Q: What does ML-r2SCAN meta-GGA give for the (01-18) surface of Nd$_2$GaAlO$_6$ (neodymium gallium aluminum oxide) (#148)?
A: The γ$_{surf}$ is 1.5 J/m2.

Q: What does ML-DFT-LDA give for the (011) surface of La$_3$Pd$_4$P$_4$ (lanthanum palladium phosphide) (#71)?
A: The γ$_{surf}$ is 1.3 J/m2.

Q: What does ML-r2SCAN meta-GGA give for Ti$_3$ScC$_3$N(102) surface (#129)?
A: The γ$_{surf}$ is 1.7 J/m2.

Task: estimate the ML-r2SCAN meta-GGA result for the (01-1) surface of Zn$_4$InAl$_5$S$_{12}$ (zinc indium aluminum sulfide) (#1).
Answer: γ$_{surf}$ 0.5 J/m2

Task: estimate the ML-r²SCAN+rVV10 result for Sc$_3$SbAsP(001) surface (#71).
Answer: γ$_{surf}$ 0.8 J/m2

Q: What does ML-r2SCAN meta-GGA give for the (010) surface of Pb$_2$ReO$_4$ (lead rhenium oxide) (#61)?
A: The γ$_{surf}$ is 0.4 J/m2.

Task: estimate the ML-r²SCAN+rVV10 result for the (210) surface of MgZnS2 (Pna21).
Answer: γ$_{surf}$ 0.7 J/m2

Q: What does ML-r2SCAN meta-GGA give for the (100) surface of NaAcS$_2$ (sodium actinium sulfide) (#141)?
A: The γ$_{surf}$ is 0.4 J/m2.

Task: estimate the ML-r2SCAN meta-GGA result for intermetallic Nb$_6$AlSn(011) surface (#38).
Answer: γ$_{surf}$ 2.1 J/m2

Q: What does ML-r2SCAN meta-GGA give for the (10-11) surface of Ir$_2$Ge$_3$ (iridium germanide) (#167)?
A: The γ$_{surf}$ is 1.1 J/m2.

Task: estimate the ML-r2SCAN meta-GGA result for the (101) surface of AgAlS$_2$ (silver aluminum sulfide) (#115).
Answer: γ$_{surf}$ 0.5 J/m2

Task: estimate the ML-r2SCAN meta-GGA result for the (001) surface of PbBr$_2$ (lead bromide) (#58).
Answer: γ$_{surf}$ 0.1 J/m2

Task: estimate the ML-r2SCAN meta-GGA result for Ga$_2$Na$_2$SiS$_6$(100) surface (#43).
Answer: γ$_{surf}$ 0.4 J/m2

Q: What does ML-r²SCAN+rVV10 give for MoF$_3$Cl(001) surface (#3)?
A: The γ$_{surf}$ is 0.2 J/m2.

Q: What does ML-r²SCAN+rVV10 give for the (001) surface of BaMg2Zn2Te3Se3 (C2)?
A: The γ$_{surf}$ is 0.4 J/m2.

Q: What does ML-r2SCAN meta-GGA give for the (10-10) surface of NdIr3Ga2 (P6/mmm)?
A: The γ$_{surf}$ is 1.9 J/m2.

Q: What does ML-r2SCAN meta-GGA give for the (110) surface of RbLiMgCl$_4$ (rubidium lithium magnesium chloride) (#74)?
A: The γ$_{surf}$ is 0.2 J/m2.

Q: What does ML-r²SCAN+rVV10 give for the (121) surface of BaZnSn$_2$Sb$_4$ (barium zinc tin antimonide) (#82)?
A: The γ$_{surf}$ is 0.5 J/m2.

Q: What does ML-r²SCAN+rVV10 give for intermetallic VIr$_2$(11-21) surface (#151)?
A: The γ$_{surf}$ is 3.1 J/m2.

Q: What does ML-r2SCAN meta-GGA give for AgSi$_2$BP$_4$(10-11) surface (#194)?
A: The γ$_{surf}$ is 0.7 J/m2.

Q: What does ML-r²SCAN+rVV10 give for the (0001) surface of Bi$_2$InTe$_3$ (bismuth indium telluride) (#166)?
A: The γ$_{surf}$ is 0.2 J/m2.

Q: What does ML-r2SCAN meta-GGA give for intermetallic Zr$_2$MgCu(103) surface (#123)?
A: The γ$_{surf}$ is 1.5 J/m2.

Q: What does ML-r2SCAN meta-GGA give for the (010) surface of ZnCrO$_4$ (zinc chromium oxide) (#88)?
A: The γ$_{surf}$ is 0.3 J/m2.

Q: What does ML-r²SCAN+rVV10 give for the (10-11) surface of La$_2$GaSe (lanthanum gallium selenide) (#194)?
A: The γ$_{surf}$ is 0.8 J/m2.